Estimates for ideal, clean interfaces

| formula | functional | work of separation [J/m²] |
|---|---|---|
| Fm-3m Ag(100) on R-3m PdCoO2(0001) | ML-estimated r2SCAN+rVV10 | 3.2 |